Ge1 Rh3 Zn2 (No. 164) was studied in ML-r²SCAN, where its volume-normalised absorption cross-section of a small spherical particle in water over 400–700 nm equals 15 μm²/μm³.